formula & space group & functional & result \\
\hline
CaSn3Br8 & R-3m & ML-r2SCAN shifted to the HSE06 gap + SOC & birefringence at 589 nm 0.131 \\
Cd5SeS4 & R3m & ML-r2SCAN+rVV10 & electron mass (along c) 0.151 m_e \\